Predictions of a model fitted to DFT for materials that may not exist:

With ML-r2SCAN with HSE06 band edges, we obtain for a N atom occupying an O lattice site (NO) in Mo4BiCs5O16 (C2/c, monoclinic) (at the defect's most favorable μ limit) (remark: further charges may be stable) a defect formation energy of the -1 charge state for EF at the valence band edge of 5.1 eV.